tetragonal Ba<sub>2</sub>Ca<sub>2</sub>TaPO (space group #107) by ML-r2SCAN+rVV10 → first-moment Debye temperature 310 K
cubic Ti<sub>3</sub>AlO<sub>4</sub> (space group #221) by ML-r2SCAN → first-moment Debye temperature 654 K